Estimates for ideal, clean interfaces

Formula; Theory; Remark; Work of separation [J/m²]
TaSi2(10-11) [P6_422] grown on Co2B(101) [I4/mcm]; estimated r2SCAN+rVV10; -; 4.1
PaIr3(110) [Pm-3m] grown on Th2N2Te(103) [I4/mmm]; estimated r2SCAN+rVV10; this method failed a lab check: work of separation; 2.5
YIr2(110) [Fd-3m] grown on TaB2(10-12) [P6/mmm]; estimated r2SCAN+rVV10; -; 4.3
Co2Si(101) [Pnma] grown on YSi(111) [Cmcm]; estimated r2SCAN+rVV10; -; 3.4